Machine-learning estimates, not calculations

| formula | method | remark | result |
|---|---|---|---|
| film of TiAl(101) on C-terminated antiperovskite-type Ti$_{3}$AlC(001) | ML-predicted r²SCAN+rVV10 | this method has passed no lab check, and failed one on pairs that react | interfacial cleavage energy 3.39 J m⁻² |
| Rh(100) with a WB$_{2}$(0001) overlayer | ML-predicted r²SCAN+rVV10 | - | work of separation (WoS) 6.45 J m⁻² |
| cubic ZnS(100) with a tetragonal GeO$_{2}$(100) overlayer | ML-predicted r²SCAN+rVV10 | - | work of separation (WoS) 0.49 J m⁻² |
| Mo$_{2}$GaC(0001) with a Cr$_{5}$B$_{3}$(112) overlayer | ML-predicted r²SCAN+rVV10 | - | work of separation (WoS) 5.59 J m⁻² |